Machine-learning estimates, not calculations

{"formula": "Pd₂Ge(101̄0) on a SiC(110) [F4̄3m] substrate", "xc": "ML-r²SCAN+rVV10", "remark": "this method failed a lab check: work of separation", "separation work [J m-2]": 2.71}
{"formula": "TiIr₃(100) on a PbSe(111) substrate", "xc": "ML-r²SCAN+rVV10", "remark": "this method failed a lab check: work of separation", "separation work [J m-2]": 1.73}